Values estimated by a neural network for real and hypothetical materials (not simulated directly):

Within ML-DFT (r2SCAN), the (012) surface of LaSbSiO6 in P21/m (from the bulk band edges) is found to have an electron affinity of 3.14 eV. Within ML-hybrid DFT (HSE06), the (10-1) surface of AlBO3 in P21/c (from the bulk band edges) is found to have an electron affinity of 0.99 eV. Within ML-hybrid DFT (HSE06), a (11-2)-oriented surface of TiGaYO5 in #15 (from the bulk band edges) is found to have an electron affinity of 3.25 eV. A (100)-oriented surface of K3P (tripotassium phosphide) in #225 (from the bulk band edges) was studied in ML-r2SCAN+rVV10, where its electron affinity equals 0.59 eV. Within ML-DFT (r2SCAN), a (001)-oriented surface of Bi2HoO4Br in #123 (from the bulk band edges) (remark: 4f levels left out) is found to have an electron affinity of 5.22 eV. Within ML-hybrid DFT (HSE06), a (01-12)-oriented surface of Ta2Zn3O8 in #166 (from the bulk band edges) is found to have an electron affinity of 3.10 eV. Within ML-DFT (r2SCAN), the (111) surface of Tm2O3 in Ia-3 (from the bulk band edges) (remark: 4f levels left out) is found to have an electron affinity of 1.75 eV. A (010)-oriented surface of AgMn3Y2P2O12 in #8 (from the bulk band edges) was studied in ML-r2SCAN+U, where its electron affinity equals 4.50 eV. Within ML-hybrid DFT (HSE06), a (001)-oriented surface of RhZnCa2O6 in #12 (from the bulk band edges) is found to have an electron affinity of 4.41 eV. The (110) surface of Pt4ZrGe3O12 in I4mm (from the bulk band edges) was studied in ML-DFT (r2SCAN), where its electron affinity equals 4.70 eV. A (001)-oriented surface of Fr2ZnH6C7N5Cl9 in #1 (from the bulk band edges) was studied in ML-r2SCAN+rVV10, where its electron affinity equals 2.42 eV. Within ML-r2SCAN+U, the (001) surface of SrV(KO4)2 in C2/m (from the bulk band edges) is found to have an electron affinity of 2.79 eV.